Predictions of a model fitted to DFT for possibly hypothetical materials (not first-principles results).

## P63/mmc GaSe(0001) on P3121 AlAsO4(0001)
ML-r²SCAN+rVV10 with HSE06 band edges results
hole barrier from GaSe into AlAsO₄: 3.3 eV

## Pbam Bi2Al4O9(100) on P-43m Cu3TaTe4(100)
ML-r²SCAN+rVV10 with HSE06 band edges results
hole barrier from Bi₂Al₄O₉ into Cu₃TaTe₄: -1.4 eV

## Pbcm TlF(001) on Immm CsS(011)
ML-r²SCAN+rVV10 with HSE06 band edges results
hole barrier from TlF into CsS: -1.8 eV

## film of I4₁/amd GdVO₄ (110) on Fd3̄m Ge (111)
ML-r²SCAN+rVV10 with HSE06 band edges results
remark: 4f levels left out
hole barrier from GdVO₄ into Ge: -4.0 eV

## film of C2/m As₂Te₃ (100) on P6̄m2 InSe (0001)
ML-r²SCAN+rVV10 with HSE06 band edges results
hole barrier from As₂Te₃ into InSe: 0.7 eV

## film of P3̄m1 SrZn₂P₂ (0001) on F4̄3m ScNiSb (110)
ML-r²SCAN+rVV10 with HSE06 band edges results
hole barrier from SrZn₂P₂ into ScNiSb: -0.7 eV

## film of Immm Rb₂PtS₂ (011) on R3̄m RbLaS₂ (0001)
ML-r²SCAN+rVV10 with HSE06 band edges results
hole barrier from Rb₂PtS₂ into RbLaS₂: 1.2 eV

## film of Fm3̄m SrCl₂ (111) on P3̄m1 CaZn₂As₂ (0001)
ML-r²SCAN+rVV10 with HSE06 band edges results
hole barrier from SrCl₂ into CaZn₂As₂: -4.1 eV

## film of F4̄3m InP (111)B on C2/m ZnV₂O₆ (001)
ML-r²SCAN+rVV10 with HSE06 band edges results
hole barrier from InP into ZnV₂O₆: 2.4 eV

## F-43m GaP(110) on R-3m LiCoO2(10-14)
ML-r²SCAN+rVV10 with HSE06 band edges results
hole barrier from GaP into LiCoO₂: 1.3 eV

## film of P3̄m1 ThCu₂P₂ (0001) on F4̄3m ZnS (110)
ML-r²SCAN+rVV10 with HSE06 band edges results
hole barrier from ThCu₂P₂ into ZnS: 1.5 eV

## film of P3̄1m SrSb₂O₆ (112̄0) on F4̄3m ZnTe (110)
ML-r²SCAN+rVV10 with HSE06 band edges results
hole barrier from SrSb₂O₆ into ZnTe: -3.5 eV

## film of I4̄2d CuGaS₂ (110) on P4₂/nmc HfO₂ (100), fit 3
ML-r²SCAN+rVV10 with HSE06 band edges results
hole barrier from CuGaS₂ into HfO₂: 3.0 eV

## film of P2/c ZnWO₄ (010) on P4₂/mnm SnO₂ (100), fit 3
ML-r²SCAN+rVV10 with HSE06 band edges results
hole barrier from ZnWO₄ into SnO₂: 0.4 eV

## film of Pnma MoO₃ (100) on Fd3̄m Si (110), fit 2
ML-r²SCAN+rVV10 with HSE06 band edges results
hole barrier from MoO₃ into Si: -2.4 eV

## film of Fm3̄m MgS (100) on Pnnm Bi₂O₂S (011)
ML-r²SCAN+rVV10 with HSE06 band edges results
hole barrier from MgS into Bi₂O₂S: -0.1 eV